The numbers that follow are not calculations or measurements: all are machine-learned estimates of what the specified method would give. Some random noise has been added.

For the relaxed interfacial work of separation for the interface between Ir(111) and fluorite-type CeO2(111) containing 9.0 atoms/nm² of F (remark: not checked against measurements), the ML-estimated r²SCAN value is 1.5 J m-2.
The predicted pair dissociation energy (energy needed to split the neutral pair into isolated neutral defects) for a single H adatom and the Hf-on-Mo substitution in adjacent positions in the 1L MoSe2 lattice, using ML-estimated HSE06, is 1.8 eV.
Here the bulk-to-interface segregation energy for one Al atom in an interstitial position at the interface between Pt and Si(111) (remark: an idealized interface) is given by ML-estimated r²SCAN as -3.27 eV.
Based on ML-estimated HSE06, the binding energy (positive if they attract) (between neutral defects) for As on Hf's site next to interstitial B in HfZrO4 (Pc, an ordered alloy) is estimated at about 3.3 eV.
With ML-estimated HSE06, the binding energy (drop in energy from two distant neutral defects to one neutral pair) for 1L MoS2 containing a single Br atom replacing S and a single Mn atom replacing Mo as nearest neighbours is about 1.7 eV.
The pairing energy (> 0 is attractive) for neutral defects for a vacancy of Ge next to interstitial Al in zinc-blende SiGe (F-43m, an ordered alloy), according to ML-estimated HSE06, is 4.24 eV.
With exchange and correlation described by ML-estimated r²SCAN, the relaxed work of separation (impurity left on the energetically preferred surface) for the Os(0001)/wurtzite-type ZnO(10-10) junction incorporating C at 0.19 monolayer coverage (remark: not checked against measurements) is 1.38 J m-2.
For the binding energy (energy released when two neutral defects form a neutral pair) for the nearest-neighbour pair of a single Sb atom replacing S and Hf occupying one W site in 1L WS2, the ML-estimated HSE06 value is 0.5 eV.
In ML-estimated HSE06, the pairing energy for neutral defects (positive = bound) associated with the Mn_Ge–B_Ge pair in zincblende SiGe (F-43m, no. 216, atomically ordered alloy) is about 0.4 eV.
According to ML-estimated r²SCAN, the minimum segregation energy (interface minus semiconductor interior, at the most favourable site) for an interstitial Zr atom at the plane of contact between TiPt8 and SiGe(110) (remark: an idealized interface) equals -3.7 eV.
Note that the ML-estimated HSE06 binding energy E_b for neutral defects (> 0 is attractive) for Fe on W's site next to interstitial Na in 2H-WS2 (P63/mmc) is about 0.97 eV.
The predicted work of separation (relaxed, with the impurity staying on whichever surface gives the lower energy) for the Rh(111)/β-NaFeO2-type LiGaO2(010) boundary decorated with 1.0e15 atoms/cm² of F (remark: not checked against measurements), using ML-estimated r²SCAN, is 1.08 J m-2.
Method: ML-estimated HSE06; property: pair binding energy (neutral defects, positive means attraction); structure: a Si monovacancy complexed with an As atom occupying a Zr lattice site in zircon-type ZrSiO4; value: 5.2 eV.
Entry for the Se_Si substitutional defect placed at the HfH2-on-Si(001) interface (remark: an idealized interface): ML-estimated r²SCAN segregation energy (minimum dopant energy over interface sites minus its energy within the semiconductor) = about -2.1 eV.
